| formula | space group | functional | work function [eV] |
|---|---|---|---|
| ordered Ba0.4Ca0.6Al(112) | #115 | ML-r2SCAN meta-GGA | 2.70 |
| LaFeNi8Ge4(100) | #140 | ML-r2SCAN meta-GGA | 3.90 |